Estimated by a model fitted to DFT

* P3121 AlPO4(0001) on P-6m2 GaSe(0001): surrogate r2SCAN+rVV10 interface separation energy 0.29 J/m^2